Machine-learning estimates, not calculations

MgTi<sub>2</sub>O<sub>5</sub>(110) covered by Pt(111) by ML-predicted r2SCAN+rVV10 (remark: this method failed a lab check: work of separation) -> work of separation (WoS) 1.17 J/m²
P63/mmc Ta2GaC(0001) on Cmcm HfTe5(010) by ML-predicted r2SCAN+rVV10 -> work of separation (WoS) 1.93 J/m²
CdF<sub>2</sub>(111) covered by BAs(111)A by ML-predicted r2SCAN+rVV10 -> work of separation (WoS) 1.89 J/m²
MgGeN<sub>2</sub>(010) covered by Ba<sub>4</sub>Sb<sub>2</sub>O(001) by ML-predicted r2SCAN+rVV10 -> work of separation (WoS) 0.91 J/m²
SrCl<sub>2</sub>(111) covered by Cr(111) by ML-predicted r2SCAN+rVV10 (remark: this method failed a lab check: work of separation) -> work of separation (WoS) 0.57 J/m²
Sc<sub>2</sub>Se<sub>3</sub>(001) covered by tetragonal YSi<sub>2</sub>(001) by ML-predicted r2SCAN+rVV10 (remark: this method failed a lab check: work of separation) -> work of separation (WoS) 0.77 J/m²
CuGaS<sub>2</sub>(110) covered by RbTbSe<sub>2</sub>(10-14) by ML-predicted r2SCAN+rVV10 -> work of separation (WoS) 0.46 J/m²
ZrGe<sub>2</sub>(010) covered by TbHg(110) by ML-predicted r2SCAN+rVV10 -> work of separation (WoS) 2.45 J/m²
Sm<sub>2</sub>O<sub>2</sub>S(0001) covered by SrCaSi(100) by ML-predicted r2SCAN+rVV10 -> work of separation (WoS) 0.74 J/m²
Sr<sub>3</sub>SnO(110) covered by Nb<sub>5</sub>Se<sub>4</sub>(110) by ML-predicted r2SCAN+rVV10 -> work of separation (WoS) 1.03 J/m²
Zn(0001)/Sn-terminated CaSnO<sub>3</sub>(010) by ML-predicted r2SCAN+rVV10 (remark: this method failed a lab check: a work of adhesion's change between two substrates) -> interfacial cleavage energy 1.12 J/m²
InTaO<sub>4</sub>(110) covered by InP(110) by ML-predicted r2SCAN+rVV10 -> work of separation (WoS) 0.8 J/m²
SnO<sub>2</sub>(100) covered by NbIr(110) by ML-predicted r2SCAN+rVV10 (remark: this method failed a lab check: work of separation) -> work of separation (WoS) 3.14 J/m²
Sr<sub>3</sub>Sn<sub>2</sub>O<sub>7</sub>(100) covered by Zn<sub>3</sub>P<sub>2</sub>(001) by ML-predicted r2SCAN+rVV10 -> work of separation (WoS) 1.05 J/m²
hexagonal CdS(0001)A covered by Ti<sub>3</sub>SiC<sub>2</sub>(0001) by ML-predicted r2SCAN+rVV10 (remark: this method failed a lab check: work of separation) -> work of separation (WoS) 3.54 J/m²
P63/mmc Mo2GaC(0001) on I-42m Cu2WS4(001) by ML-predicted r2SCAN+rVV10 (remark: this method failed a lab check: work of separation) -> work of separation (WoS) 2.18 J/m²